{"formula": "cobalt-boron-phosphorus glass (71 at.% Co, 6 at.% B and 23 at.% P)", "xc": "ML-r2SCAN", "remark": "a learned potential made the glass", "energy of formation ΔEf [eV atom⁻¹]": -0.1}
{"formula": "LiBiMgF6", "sg": "P-31c", "xc": "ML-r2SCAN", "E_f [eV atom⁻¹]": -3.1}
{"formula": "(0 1 0) Al2NbLa surface", "sg": "Cmcm", "xc": "ML-r2SCAN", "workfunction [eV]": 2.4}
{"formula": "Y3Fe6Ge5", "sg": "Immm", "case": "neutral Fe vacancy, Fe-rich", "xc": "ML-r2SCAN", "E_form [eV]": 0.7}
{"formula": "(1 0 1) Ni3BaSe4 surface", "sg": "P2_1/m", "xc": "ML-r²SCAN+rVV10", "E_vac − E_VBM [eV]": 4.5}
{"formula": "P6/mmm YGa2(11-20) on a Pm-3m ZrRh3(100) substrate", "xc": "ML-r²SCAN+rVV10", "remark": "this method failed a lab check", "interfacial work of separation [J m-2]": 4.2}
{"formula": "Fm-3m BaF2(111)/P4/nmm TmOI(001)", "xc": "ML-r²SCAN+rVV10 with HSE06 band edges", "remark": "4f levels left out", "valence band offset (film relative to the substrate) [eV]": -2.5}
{"formula": "Zn4PtY5", "sg": "P4/mmm", "xc": "ML-r2SCAN", "predicted band-gap energy [eV]": 0.0}
{"formula": "IrPt on a-ZrO2", "xc": "ML-r2SCAN", "remark": "a learned potential made the glass; this method failed a lab check", "WF_eff [eV]": 5.0}
{"formula": "ITZO glass (Zn:In:Sn = 70:20:10)", "xc": "ML-r2SCAN", "remark": "a learned potential made the glass", "total dielectric constant (electronic + ionic)": 14}
{"formula": "ReSr on a-Al2O3", "xc": "ML-r2SCAN", "remark": "a learned potential made the glass", "W_sep (unrelaxed) [J m-2]": 2.1}
{"formula": "Al3Zr3Sc", "sg": "R-3", "xc": "ML-r2SCAN", "E_f [eV atom⁻¹]": -0.4}
{"formula": "(0001) Bi2Ge2Te5 surface", "sg": "P-3m1", "xc": "ML-r²SCAN+D4", "E_vac − E_VBM [eV]": 5.2}
{"formula": "stack with a mixed oxide of lutetium (75%) and magnesium (25%) between amorphous SiO2 and amorphous HfO2", "xc": "ML-r2SCAN", "remark": "a learned potential made the glass; this method failed a lab check; the HfO2 is largely crystalline", "Vth change [V]": -0.26}
{"formula": "FrBiS2", "sg": "C2/c", "xc": "ML-r²SCAN+rVV10", "CBM effective mass [m_e]": 0.8}
{"formula": "Al37.5Mg8.8O31.2N22.6 glass", "xc": "ML-r²SCAN with HSE06's shift", "remark": "a learned potential made the glass; this method failed a lab check", "predicted Tauc gap [eV]": 4.0}
{"formula": "(1 1 4) V2CaBaO6 surface", "sg": "I4mm", "xc": "ML-r2SCAN", "surface energy σ [J m-2]": 1.0}
{"formula": "R-3m Bi(0001) on a Fm-3m Tl2PtCl6(110) substrate", "xc": "ML-r²SCAN+rVV10", "remark": "this method failed a lab check", "interfacial work of separation [J m-2]": 0.3}
{"formula": "(Hf0.44Sn0.29Si0.27)O2 glass", "xc": "ML-r²SCAN with HSE06's shift", "remark": "a learned potential made the glass; this method failed a lab check", "predicted Tauc gap [eV]": 4.3}
{"formula": "Cu3Zn2O5", "sg": "P2", "xc": "ML-r2SCAN", "total (electronic + ionic) dielectric constant": 12}
{"formula": "graphite/PdS2 monolayer junction", "xc": "ML-r²SCAN+rVV10", "Wad (unrelaxed) [J m-2]": 0.3}
{"formula": "Na4Mg8S3Bi", "sg": "Pm-3m", "xc": "ML-r2SCAN", "E_f [eV atom⁻¹]": -0.6}
{"formula": "CaFr2At4", "sg": "I4/mmm", "case": "P_{Fr} defect, growth conditions most conducive to defect formation", "xc": "ML-r²SCAN with HSE06 band edges", "remark": "further charges may be stable", "formation energy for EF in the middle of the band gap [eV]": 2.3}
{"formula": "germanium-tellurium glass (24 at.% Ge and 76 at.% Te)", "xc": "ML-r²SCAN with HSE06's shift", "remark": "a learned potential made the glass; this method failed a lab check", "predicted Tauc gap [eV]": 0.6}